Estimates for ideal, clean interfaces

Task: estimate the ML-predicted r2SCAN+rVV10 result for the V-terminated V3Si(001)/NiAl(110) interface (remark: this method has passed no lab check, and failed one on pairs that react).
Answer: separation work 3.23 J/m2

Q: What does ML-predicted r2SCAN+rVV10 give for BaSe(100) [Fm-3m] covered by Ti2N(111) [P4_2/mnm] (remark: this method failed a lab check: work of separation)?
A: The ideal work of separation (W_sep) is 1.17 J/m2.

Task: estimate the ML-predicted r2SCAN+rVV10 result for Pm-3m ScRh3(111) on Fd-3m SrPd2(111).
Answer: ideal work of separation (W_sep) 2.82 J/m2

Task: estimate the ML-predicted r2SCAN+rVV10 result for BaGeO3(001) [P2_12_12_1] covered by PtSi(100) [Pnma] (remark: this method failed a lab check: work of separation).
Answer: ideal work of separation (W_sep) 1.01 J/m2